Crystal & Theory & Remark & Result \\
\hline
a-As$_{31}$S$_{69}$ & ML-HSE06 & a learned potential made the glass & estimated energy gap excluding band tails 2.78 eV \\
a-Al$_{0.71}$Si$_{0.29}$O$_{0.892}$N$_{0.502}$ & ML-HSE06 & a learned potential made the glass & estimated bandgap with tail states 4.15 eV \\
a-Sb$_{16}$Ga$_{5}$Se$_{79}$ & ML-HSE06 & a learned potential made the glass & estimated energy gap excluding band tails 1.57 eV \\
amorphous 39MgO-39SiO$_{2}$-22SrO (mol%) & ML-r2SCAN & a learned potential made the glass & estimated bandgap with tail states 4.20 eV \\
a-Sb$_{20}$As$_{17}$Ge$_{15}$Se$_{48}$ & ML-HSE06 & a learned potential made the glass & estimated energy gap excluding band tails 1.84 eV \\
amorphous 67.3Al$_{2}$O$_{3}$-14.5Ta$_{2}$O$_{5}$-18.2SiO$_{2}$ (mol%) & ML-HSE06 & a learned potential made the glass & estimated bandgap with tail states 5.15 eV \\
amorphous 81.1SiO$_{2}$-8.1Sc$_{2}$O$_{3}$-10.8TiO$_{2}$ (mol%) & ML-HSE06 & a learned potential made the glass & estimated bandgap with tail states 4.90 eV \\
amorphous La45Si42Y13 oxide & ML-r2SCAN & a learned potential made the glass & estimated bandgap with tail states 4.51 eV \\
amorphous 69Al$_{2}$O$_{3}$-31Sc$_{2}$O$_{3}$ (mol%) & ML-r2SCAN & a learned potential made the glass & estimated bandgap with tail states 4.16 eV \\
amorphous Se87Al13 oxynitride with 26% N & ML-HSE06 & a learned potential made the glass & estimated bandgap with tail states 3.35 eV \\
amorphous 41.4La$_{2}$O$_{3}$-31Al$_{2}$O$_{3}$-27.6SiO$_{2}$ (mol%) & ML-HSE06 & a learned potential made the glass & estimated bandgap with tail states 5.35 eV \\
a-Ge$_{22}$Sb$_{13}$S$_{65}$ & ML-r2SCAN+D3 & a learned potential made the glass & estimated energy gap excluding band tails 2.31 eV \\
a-Sb$_{18}$Ge$_{26}$S$_{56}$ & ML-r2SCAN+D3 & a learned potential made the glass & estimated energy gap excluding band tails 1.81 eV \\
amorphous 55.6Al$_{2}$O$_{3}$-26.9Ta$_{2}$O$_{5}$-14.8MgO-2.8Y$_{2}$O$_{3}$ (mol%) & ML-r2SCAN & a learned potential made the glass & estimated bandgap with tail states 3.93 eV \\
amorphous Se17S83 & ML-r2SCAN+D3 & a learned potential made the glass & estimated energy gap excluding band tails 2.37 eV \\
a-As$_{21}$Se$_{42}$S$_{37}$ & ML-r2SCAN+D3 & a learned potential made the glass & estimated energy gap excluding band tails 1.83 eV \\